Within ML-r²SCAN+rVV10, TiNF (titanium nitride fluoride) (Pmna, No. 53) is found to have a hole effective mass m_h* of 0.56 m₀.
Within ML-r²SCAN+rVV10, C17H13FN2OSe (P-1, No. 2) is found to have a hole effective mass m_h* of 8.4 m₀.
Within ML-r2SCAN meta-GGA, Na12B3N7 (P1, No. 1) is found to have a hole effective mass m_h* of 8.6 m₀.
HfSnTe4 (Cmc21, No. 36) was studied in ML-r²SCAN+rVV10, where its hole effective mass m_h* equals 0.42 m₀.
Na2RuBr6 (P21/c, No. 14) was studied in ML-r2SCAN meta-GGA, where its hole effective mass m_h* equals 5.8 m₀.
CsSbO3 (Fd-3m, No. 227) was studied in ML-r2SCAN meta-GGA, where its hole effective mass m_h* equals 3.7 m₀.
Within ML-r2SCAN meta-GGA, HgCdSi2As4 (Pc, No. 7) is found to have a hole effective mass m_h* of 0.37 m₀.
Mg2BeZn8Hg3Se14 (I-4m2, No. 119) was studied in ML-r²SCAN+rVV10, where its hole effective mass m_h* equals 0.81 m₀.
Within ML-r²SCAN+rVV10, C3H8CaNO7P (P21, No. 4) is found to have a hole effective mass m_h* of 11.3 m₀.
BiGa3O6 (Pna21, No. 33) was studied in ML-r2SCAN meta-GGA, where its hole effective mass m_h* equals 5.5 m₀.
Within ML-r²SCAN+rVV10, K2Li2PaSe4 (C2/c, No. 15) is found to have a hole effective mass m_h* of 30.3 m₀.
Zn2PtSnO6 (P21/c, No. 14) was studied in ML-r2SCAN meta-GGA, where its hole effective mass m_h* equals 2.54 m₀.